Approximate values: calculated results with some random noise added.

The association energy (energy cost of separating the pair) for Fermi energy at the valence band edge obtained with approximate hybrid DFT (HSE06) for Sn on In's site next to interstitial O in InGaZnO4 (P2/m, an ordered alloy) is about -0.37 eV.
The approximate PBE0 number for the association energy (energy cost of separating the pair) for Ta(Sn)^{+1} + V(O)^{+2} -> (Ta(Sn)-V(O))^{+3} of Ta on Sn's site next to a vacancy of O in rutile SnO2 (P42/mnm) is -0.73 eV.
At the approximate hybrid DFT (HSE06) level, the association energy (energy cost of separating the pair) for Fermi energy at the valence band edge for the (S(Si)–Si(i)) defect complex in Si (remark: S_Si–Si_i(0) has rearranged away from the named sites) is 1.5 eV.
Using approximate hybrid DFT (HSE06), we find that the association energy (energy cost of separating the pair) for C(O)^{-1} + Cl(O)^{+1} -> (C(O)-Cl(O))^{0} for the (C(O)–Cl(O)) defect complex in alpha-Al2O3 is about 0.78 eV.
Density functional theory with approximate hybrid DFT (HSE06) puts the association energy (energy cost of separating the pair) for Al(Si)^{-1} + B(C)^{0} -> (Al(Si)-B(C))^{-1} for the (Al(Si)–B(C)) defect complex in β-SiC at -0.04 eV.
We report the approximate PBE0 association energy (energy cost of separating the pair) for Sr(Hf)^{-2} + V(O)^{-2} -> (Sr(Hf)-V(O))^{-4} for the (Sr(Hf)–V(O)) defect complex in monoclinic ordered Hf0.5Zr0.5O2 (#7, an ordered alloy) as about 0.04 eV.
For the (F(O)–Li(Be)) defect complex in wurtzite BeO, approximate PBE0 gives the association energy (energy cost of separating the pair) for F(O)^{+1} + Li(Be)^{0} -> (F(O)-Li(Be))^{+1} as about 0.7 eV.
The approximate hybrid DFT (HSE06) data give the association energy (energy cost of separating the pair) for C(N)^{-1} + P(Si)^{-3} -> (C(N)-P(Si))^{-4} for the (C(N)–P(Si)) defect complex in beta-Si3N4 (remark: some electrons of C_N–P_Si(-4) may be the host's own; C_N–P_Si(-4) may not be converged; some electrons of P_Si(-3) may be the host's own) as about -1.3 eV.
